ML-r2SCAN+rVV10 predicts that PtSeS in P2_12_12_1, #19 has a mean lattice thermal conductivity with one isotope of each element at 300 K by the Boltzmann equation in r2SCAN of 36 W/(m K).
ML-DFT (r2SCAN) predicts that BaCd on an a-ZrO2 substrate, with 2 interfacial O atoms per nm² (remark: a learned potential made the glass) has a unrelaxed work of separation of 2.7 J/m².
ML-r2SCAN+rVV10 with HSE06 band edges predicts that hexagonal NbB2(10-11) on orthorhombic Sr2Si(001) (remark: this method failed a lab check) has an electron barrier of 0.4 eV.
ML-DFT (r2SCAN) gives RbMg4SbO7 in P6_3mc, #186 (remark: without LO-TO splitting) a highest zone-center phonon frequency of 749 cm⁻¹.